Task: estimate the ML-r2SCAN result for glassy Y0.56Si0.44O1.72 (remark: a learned potential made the glass).
Answer: formation energy -3.4 eV/atom

Task: estimate the ML-r2SCAN result for amorphous Sb73Al27 oxide (remark: a learned potential made the glass).
Answer: formation energy -2.1 eV/atom

Task: estimate the ML-r2SCAN result for glassy aluminum silicon scandium oxynitride (Al0.7Si0.21Sc0.09O1.128N0.318) (remark: a learned potential made the glass).
Answer: formation energy -2.7 eV/atom

Task: estimate the ML-r2SCAN+D3 result for glassy Te0.49Ga0.36Si0.15 (remark: a learned potential made the glass).
Answer: formation energy -0.2 eV/atom